# A fitted model's guesses for materials that may not exist (not first-principles results)

- Al₄PdY₅ (Cmcm, orthorhombic): ML-r2SCAN meta-GGA interband imaginary permittivity ε″ at 3 eV 13
- La2PdSiO6 (P2/m): ML-r2SCAN + SOC r2SCAN-calculated gap including spin-orbit effects 1.8 eV